monoclinic LiMg2InSb4 (space group No. 7)
functional: ML-r2SCAN
bulk modulus: 37 GPa

Cs24Cr7SO28 (space group P1)
functional: ML-HSE06
predicted band gap: 2.0 eV